Approximate values from a learned model for real and hypothetical materials:

We ran ML-r²SCAN+rVV10 on the TiN(001)–Si3N4(0001) (β-silicon nitride type) interface (remark: this method failed a lab check) and found that its reversible work per unit area to separate the interface into two free surfaces is 1.84 J/m². When the Rh(001)–Nb-terminated 211 MAX-structured Nb2AlC(0001) interface is calculated with ML-r²SCAN+rVV10 (remark: this method failed a lab check), the reversible work per unit area to separate the interface into two free surfaces is 6.33 J/m². We ran ML-r²SCAN+rVV10 on the In(101)–fluorite-structured CeO2(111) interface (remark: this method failed a lab check) and found that its reversible work per unit area to separate the interface into two free surfaces is 0.89 J/m². We ran ML-r²SCAN+rVV10 on Ni(001) on NaCl(110) (rock salt structure) (remark: this method failed a lab check) and found that its reversible work per unit area to separate the interface into two free surfaces is 0.74 J/m².